Estimated by a model fitted to DFT

Task: estimate the estimated r2SCAN result for vacancy-assisted diffusion of substitutional Hf on C sites in 4H-SiC [P63mc] (q=+4).
Answer: migration barrier 4.83 eV